Machine-learning estimates for materials that may not exist (not simulated directly):

When amorphous Ge41Si32Se27 is calculated with ML-r²SCAN+rVV10 (remark: a learned potential made the glass), the gravimetric density is 4.20 g/cc.

We ran ML-r²SCAN+rVV10 on amorphous 70.9In2O3·15.4HfO2·13.7SnO2 (remark: a learned potential made the glass) and found that its gravimetric density is 7.13 g/cc.

We ran ML-r²SCAN+rVV10 on amorphous 73.4SnO2·15.2Al2O3·11.4In2O3 (remark: a learned potential made the glass) and found that its gravimetric density is 6.05 g/cc.

We ran ML-r²SCAN+rVV10 on amorphous Si0.57Al0.29La0.14O1.211N0.383 (remark: a learned potential made the glass) and found that its gravimetric density is 3.41 g/cc.